Rough figures, taken from calculations and perturbed at random.

With the approximate DFT-HSE06 functional, the pair binding energy (energy released on pairing) for Be_Al⁻¹ + Ca_Al⁻¹ → (Be_Al–Ca_Al)⁻² for the Ca-Be pair (CaAl–BeAl) in wurtzite AlN (P6₃mc, No. 186) works out to -0.7 eV.
For the max. E_TS over solute jumps for migration of the In_Zr–v_Zr pair in rock-salt ZrN, the approximate DFT-r2SCAN value is 1.63 eV.
In the approximate DFT-HSE06 description of Brᵢ diffusion in zircon-type ZrSiO₄ (q=-1) (remark: In r2SCAN a form with the displaced host atom further from the guest, or the host further rearranged, lies up to 1.1 eV below the lowest compact form), the migration barrier along [0 0 1] is about 0.5 eV.
Question: For the PtTeS/MoSe₂ vdW heterojunction, what is the conduction band discontinuity ΔE_c (positive if higher in PtTeS) in approximate r2SCAN+rVV10 with HSE06 band edges? Answer: about -1.1 eV.
The predicted trap level E_t − E_v (+2/+1) for the H-Li pair (Hᵢ–Li_Ga) in monoclinic Ga₂O₃ (remark: the host may rearrange around Li_Ga–H_i(+2)), using approximate DFT-r2SCAN, is about -0.21 eV.
[approximate DFT-HSE06] The interface segregation energy with respect to a bulk-like site in GaN for the In₀.₂₅Ga₀.₇₅N/GaN(0001) heterojunction with an interfacial As_N defect (impurity sheet density 2.85×10¹⁴ cm⁻²) is about -0.43 eV.
Entry for monolayer MoTe₂ on a Ti₃C₂Cl₂ electrode: approximate r2SCAN+rVV10 unrelaxed interfacial cleavage energy = 0.4 J/m².
System: migration of the Cu_Au–v_Au pair in fcc Au; functional: approximate DFT-r2SCAN; max. E_TS over solute jumps: 0.1 eV.
With exchange and correlation described by approximate DFT-HSE06, the metastable trap depth E_c − E_t (+4/+3) for the vacancy-S pair (VGa–SO) in monoclinic Ga₂O₃ (remark: S_O–v_Ga(+3) can rearrange into a lower defect; S_O–v_Ga can rearrange into a lower defect) is 3.11 eV.
What does approximate r2SCAN+rVV10 with HSE06 band edges give for the conduction band discontinuity ΔE_c (positive if higher in Ge) of cubic Ge(111)/trigonal SrMg₂Sb₂(0001)? about -0.15 eV.
Approximate DFT-r2SCAN pair binding energy (energy released on pairing) for F_O⁻¹ + N_O⁻¹ → (F_O–N_O)⁻² for the N-F pair (NO–FO) in zircon (ZrSiO₄) (remark: the host may rearrange around F_O–N_O(-2); the host may rearrange around F_O(-1)): about -0.11 eV.
If you need the E_b(sol–vac) (attraction positive) for Ge migration by the vacancy mechanism in Mo (Im-3m, bcc, on Mo's site, paired with a vacancy of Mo), approximate DFT-r2SCAN gives about 0.43 eV.
